# Predictions of a model fitted to DFT for known or invented materials (not first-principles results)

Calculations on triclinic TiV5F24 in P-1, no. 2 with ML-r2SCAN+rVV10 yield a formation energy from the elements of -3.2 eV/atom. With ML-r2SCAN+rVV10 with HSE06 band edges, we obtain for Cu(001)/LiNbO3(11−20) (lithium niobate type) a φBn of 0.8 eV. With ML-r2SCAN, we obtain for tetragonal Ti5CrRu4 in P4/mmm, no. 123 an incompressibility of 200 GPa. With ML-r2SCAN, we obtain for Ti and Zr on each other's sites in Zr4TiN5 in R-3m (charge: 0) an energy cost of swapping two nearby atoms of -0.2 eV.